Predictions of a model fitted to DFT for materials that may not exist

Crystal  Space group  Case  Functional  Total energy change on exchanging the positions of two nearby atoms [eV]
Sc2Ni2Ge  Immm  Ni and Ge on each other's sites, charge: 0  ML-r2SCAN meta-GGA  1.03
Ti2Sb  P6_3/mmc  Sb_Ti + Ti_Sb antisite pair, charge: 0  ML-r2SCAN meta-GGA  3.02
SrSn(PO4)2  C2/m  Sr and Sn on each other's sites, charge: 0  ML-r2SCAN meta-GGA  5.04
Ag2CdGeSe4  I-42m  Cd_Ag + Ag_Cd antisite pair, charge: 0  ML-r2SCAN meta-GGA  0.13
Ta2WSi2N6  Cmcm  N and Si on each other's sites, charge: 0  ML-r2SCAN meta-GGA  8.92
La2AgZn7  P-4m2  Ag_Zn + Zn_Ag antisite pair, charge: 0  ML-r2SCAN meta-GGA  -0.23
Zn3NiSe4  I-42m  Ni_Zn + Zn_Ni antisite pair, charge: 0  ML-r2SCAN meta-GGA  0.42
Ca2MgGe7P6  Cm  Ca_Ge + Ge_Ca antisite pair, charge: 0  ML-r2SCAN meta-GGA  2.19
RuTeSe  Pca2_1  Te_Ru + Ru_Te antisite pair, charge: 0  ML-r2SCAN meta-GGA  4.34
Cu6Au  R-3m  Cu_Au + Au_Cu antisite pair, charge: 0  ML-r2SCAN meta-GGA  0.04
ordered MgTe0.75Se0.25  R3m  Mg_Te + Te_Mg antisite pair, charge: 0  ML-r²SCAN+rVV10  6.45
ZnBe15O16  R3m  Zn_Be + Be_Zn antisite pair, charge: 0  ML-r2SCAN meta-GGA  -0.16
Al4Si2C5  C2/c  Al_Si + Si_Al antisite pair, charge: 0  ML-r2SCAN meta-GGA  -0.02
Pb2MoO6  P4_2/mnm  Mo_Pb + Pb_Mo antisite pair, charge: 0  ML-r²SCAN+U  0.41
ZnNb2(V2O7)3  P2_1/c  Nb_Zn + Zn_Nb antisite pair, charge: 0  ML-r2SCAN meta-GGA  1.11
Ca5Ga2  Ibam  Ga and Ca on each other's sites, charge: 0  ML-r2SCAN meta-GGA  2.74
ScNb2Tc2  R-3m  Sc_Tc + Tc_Sc antisite pair, charge: 0  ML-r2SCAN meta-GGA  1.96
CaS2Ag10  Fmmm  Ag and S on each other's sites, charge: 0  ML-r2SCAN meta-GGA  1.02
Sn(SO4)2  P-1  Sn and S on each other's sites, charge: 0  ML-r2SCAN meta-GGA  3.69
H14C7N2O8  P2_1/c  C_N + N_C antisite pair, charge: 0  ML-r2SCAN meta-GGA  1.70
ZrTa2O7  P2_1/c  O_Zr + Zr_O antisite pair, charge: 0  ML-r2SCAN meta-GGA  10.86
InTaN  P-3m1  Ta_In + In_Ta antisite pair, charge: 0  ML-r2SCAN meta-GGA  3.75
Ba4As3  I-43d  As_Ba + Ba_As antisite pair, charge: 0  ML-r²SCAN+rVV10  4.55
antimony telluride  R-3m  Sb_Te + Te_Sb antisite pair, charge: 0  ML-r²SCAN+rVV10  0.86
LaYScAlO6  P4_2/n  La_Al + Al_La antisite pair, charge: 0  ML-r2SCAN meta-GGA  4.59
BaGeS2  P2_1/c  Ba_Ge + Ge_Ba antisite pair, charge: 0  ML-r²SCAN+rVV10  2.15
Ba3Pd2S  P6_3/mmc  Pd_Ba + Ba_Pd antisite pair, charge: 0  ML-r2SCAN meta-GGA  3.96
Pb2GeTiO6  I4mm  Ti_Ge + Ge_Ti antisite pair, charge: 0  ML-r2SCAN meta-GGA  -0.09
V3B4  P-4m2  V/B site exchange, charge: 0  ML-r2SCAN meta-GGA  5.92
BaPdAgSb2  P4/nmm  Pd_Ba + Ba_Pd antisite pair, charge: 0  ML-r²SCAN+rVV10  3.36
NbAs2  C2/m  As and Nb on each other's sites, charge: 0  ML-r2SCAN meta-GGA  4.52
Zr5S4  I4/m  S_Zr + Zr_S antisite pair, charge: 0  ML-r2SCAN meta-GGA  4.10